Surrogate-model predictions

We ran surrogate HSE06 on Ca replacing a Hf atom next to substitutional P on the Hf sublattice in monoclinic HfO2 [P21/c] (remark: shallow levels aren't counted) and found that its (-3/-5) level measured from the valence band maximum is 5.52 eV.
We ran ML-estimated HSE06 on a complex of an As atom occupying a Ga site and a missing P atom in cubic GaP and found that its pair binding energy for a Fermi level at the valence band's top is -0.17 eV.
When the As-on-Si substitution adjacent to a single Co interstitial in Si-I is calculated with ML-predicted HSE06, the binding energy in the neutral charge state is 0.22 eV.
We ran ML-HSE06 on substitutional Na on the Si sublattice beside I replacing a N atom in Si2N2O [Cmc21] and found that its defect-pair binding energy for I_N(+2) + Na_Si(0) → I_N–Na_Si(+2) is 2.85 eV.
We ran ML-HSE06 on the F_O-Sn_Al pair in θ-Al2O3 and found that its binding energy at E_F = the conduction band's bottom is 1.62 eV.
We ran ML-HSE06 on one Sc atom in place of a host Hf atom and one O atom in an interstitial position on neighbouring sites in HfZrO4 [Pc] (an ordered alloy) and found that its binding energy (positive if they attract) (Fermi level at the host's own trapped hole's level) is 0.58 eV.
We ran estimated HSE06 on B on C's site next to Bi on C's site in 4H-SiC (remark: shallow levels aren't counted) and found that its position of the +1/0 level above the VBM is 0.83 eV.
We ran ML-predicted HSE06 on the Be_Zr-Si_O complex in m-ZrO2 and found that its energy gain upon Be_Zr(-2) + Si_O(-1) → Be_Zr–Si_O(-3) is 0.99 eV.
We ran surrogate HSE06 on a Be interstitial paired with a Na atom at an interstitial site in α-quartz SiO2 and found that its energy released by the reaction Be_i(+2) + Na_i(+1) → Be_i–Na_i(+3) is -1.64 eV.
When Ge on O's site next to I on O's site in rutile GeO2 [P42/mnm] is calculated with surrogate HSE06, the binding energy associated with Ge_O(-2) + I_O(+1) → Ge_O–I_O(-1) is 1.33 eV.
When Ga on N's site next to interstitial Fe in h-BN [P63/mmc] is calculated with estimated HSE06, the binding energy (positive if they attract) (Fermi level at mid-gap) is 2.3 eV.
We ran ML-estimated HSE06 on interstitial Ga in charge state +3 in In2O3 (bixbyite) and found that its kinetic barrier to long-range diffusion is 0.96 eV.
When the Ca_Al-P_Al complex in 2H-AlN is calculated with ML-estimated HSE06 (remark: shallow levels aren't counted), the E(-1/-3) − E_VBM is 5.39 eV.
We ran ML-r2SCAN on beryllium migration by the interstitial mechanism in CdTe [F-43m] (zinc-blende, charge +2) and found that its long-range migration barrier is 0.66 eV.
We ran ML-HSE06 on the +1 state of Br on interstitial sites in SnO [P4/nmm] (tetragonal) and found that its migration enthalpy is 0.86 eV.
When the Te_O substitutional defect next to Ti at a site normally held by Si in hafnon, HfSiO4 is calculated with ML-estimated HSE06, the energy gain upon Te_O(+2) + Ti_Si(0) → Te_O–Ti_Si(+2) is 1.3 eV.
When a nearest-neighbor pair of substitutional Si on the F sublattice and O replacing a F atom in fluorite CaF2 is calculated with ML-HSE06 (remark: shallow levels aren't counted), the -1/-2 thermodynamic level below the CBM is 3.42 eV.
We ran estimated HSE06 on a Zn_Y substitution beside In replacing an Y atom in bixbyite Y2O3 (remark: shallow levels aren't counted) and found that its thermodynamic charge transition level (+1/0) from the valence band is 0.94 eV.
When the interstitial Hf atom in charge state +2 in bulk 2H-WSe2 is calculated with ML-r2SCAN, the activation energy for migration is 1.73 eV.
We ran ML-HSE06 on mobile interstitial Na carrying total charge +1 in YOF (rhombohedral) and found that its migration enthalpy is 1.84 eV.
We ran surrogate HSE06 on the C_i-H_i complex in zinc-blende GaSb [F-43m] and found that its neutral complex dissociation energy is 1.32 eV.
We ran ML-HSE06 on Si substituting for Ga adjacent to Te at a site normally held by As in cubic GaAs and found that its binding energy of the neutral pair is -0.25 eV.
We ran ML-r2SCAN on mobile interstitial B, q = +3 in In0.5Ga0.5As, with In and Ga in alternate (001) planes (the real alloy is mostly random) and found that its energy barrier for diffusion (excluding formation) is 1.16 eV.
When Mn on Ga's site next to Na on Ga's site in beta-Ga2O3 is calculated with ML-HSE06, the neutral binding energy is 1.76 eV.